Surrogate-model predictions

α-aluminum(III) oxide, Fe-for-Al substitution paired with a C-for-O substitution
functional: ML-estimated HSE06
pair binding energy (C_{O}[-] + Fe_{Al}[-] ⇌ (C_{O}-Fe_{Al})[2-], positive = bound): 0.2 eV

beta-gallium sesquioxide, interstitial F atom paired with Ga on the O site
functional: ML-predicted HSE06
pair binding energy (Ga_{O}[+] + F_{i}[-] ⇌ (Ga_{O}-F_{i})[0], positive = bound): 1.47 eV

quartz-type germanium(IV) oxide, Ti-for-Ge substitution paired with a Cd-for-Ge substitution
functional: estimated HSE06
pair binding energy (neutral pair from neutral constituents, positive = bound): 0.57 eV

monoclinic ZrO2 (space group P21/c), C on Zr's site next to F on O's site
functional: estimated HSE06
pair binding energy (C_{Zr}[2-] + F_{O}[+] ⇌ (C_{Zr}-F_{O})[-], positive = bound): 0.96 eV